- amorphous Ge10Se57Nb33: ML-r²SCAN+rVV10 (remark: a learned potential made the glass) Young's modulus 42.0 GPa
- NiSi3P4 (I-42m): ML-r²SCAN+rVV10 formation energy -0.26 eV per atom
- NaGaRuH6 (P3m1): ML-DFT-HSE06 estimated band gap 3.66 eV
- Zr3PdO (Cmcm), (001)-oriented surface: ML-RPBE adsorption energy of H by RPBE -1.03 eV
- CaTi2SnCl6 (F-43m): ML-r²SCAN+U+rVV10 hole mass 9.2 m_e
- fcc Nb, (110)-oriented surface: ML-DFT-r2SCAN work function 4.53 eV
- In0.5Ga0.5As0.625Sb0.375/Al0.0625Ga0.9375Sb heterojunction, pseudomorphic on ZnTe(001): ML-HSE06 + spin-orbit coupling (remark: this method failed a lab check) electron barrier from the first layer into the second 0.67 eV
- K3Ca2SbO6 (Fddd): ML-DFT-r2SCAN hole mass 4.1 m_e
- AlCrO3 (C2/c), (100)-oriented surface: ML-DFT-r2SCAN ionization energy 5.49 eV
- ScGa2 (Cmcm): ML-DFT-r2SCAN shear modulus 57 GPa
- LaScN2 (Pna21), neutral N vacancy, N-rich: ML-DFT-r2SCAN formation energy 3.89 eV
- crystalline Os3Zr in contact with a-ZrO2, interfacial oxygen 4.5 nm⁻²: ML-DFT-r2SCAN (remark: a learned potential made the glass; this method failed a lab check) effective work function 4.24 eV
- Pb (001)/La2SiO5 (100) (X1 oxyorthosilicate type): ML-r²SCAN+rVV10 (remark: this method failed a lab check) work of separation 0.53 J/m²
- InS (010) [Pnnm] on top of AgAlSe2 (103) [I-42d], coincidence cell 2: ML-r²SCAN+rVV10 (remark: this method failed a lab check) work of separation 0.90 J/m²
- FeWO3 (R-3c), (10-14)-oriented surface, from the bulk band edges: ML-r²SCAN+U ionization energy 4.95 eV
- TiSe2/GaSe monolayer contact: ML-r²SCAN+rVV10 unrelaxed work of separation 0.25 J/m²